Output of a DFT surrogate (not calculations).

When NiAl (110) in contact with ZnGa2O4 (001) (spinel structure) is calculated with ML-r2SCAN+rVV10 with HSE06 band edges, the electron barrier height is 0.59 eV. When Cu3Au (111) in contact with SnO2 (100) (rutile structure) is calculated with ML-r2SCAN+rVV10 with HSE06 band edges, the electron barrier height is -0.33 eV. When Al3Sc (111) in contact with YAlO3 (010) (orthorhombic perovskite structure) is calculated with ML-r2SCAN+rVV10 with HSE06 band edges, the electron barrier height is 3.35 eV. When NiAl (110) in contact with AlF3 (11−20) (rhombohedral trifluoride structure) is calculated with ML-r2SCAN+rVV10 with HSE06 band edges, the electron barrier height is 1.92 eV. When Cu3Au (111) in contact with LiAlO2 (100) (γ-LiAlO2 structure) is calculated with ML-r2SCAN+rVV10 with HSE06 band edges, the electron barrier height is 2.71 eV. When Os (0001) in contact with Bi2O3 (−101) (bismite structure) is calculated with ML-r2SCAN+rVV10 with HSE06 band edges, the electron barrier height is 1.58 eV. When Pd(001) on Sr-ended SrHfO3(010) (orthorhombic perovskite structure) is calculated with ML-r2SCAN+rVV10 with HSE06 band edges, the electron barrier height is 3.06 eV. We ran ML-r2SCAN+rVV10 with HSE06 band edges on Pb (111) in contact with ZnF2 (110) (rutile structure) and found that its electron barrier height is 0.63 eV.